Surrogate-model predictions

According to ML-predicted r2SCAN+rVV10, V2O5(001) with a CuAu(101) overlayer (remark: this method failed a lab check: work of separation) has a work of separation of 0.72 J/m². At the ML-predicted r2SCAN+rVV10 level, Ba3P4(010) with a NbPd3(001) overlayer (remark: this method failed a lab check: work of separation) shows a work of separation of 2.04 J/m². According to ML-predicted r2SCAN+rVV10, P6/mmm BaAg5(0001) on I41/amd Mo2N(001) has a work of separation of 1.99 J/m². At the ML-predicted r2SCAN+rVV10 level, YRh2(100) with a Ti5Te4(110) overlayer shows a work of separation of 1.79 J/m².